# Machine-learning estimates for possibly hypothetical materials

When the (100) surface of CsK7Au2O [Pm] is calculated with ML-r2SCAN, the surface energy γ is 0.11 J m⁻².
When a neutral vacancy on the Te sublattice (VTe) in AlTe3Y4 [Pm-3m] (Te-rich) is calculated with ML-r2SCAN, the ΔE_f is 4.20 eV.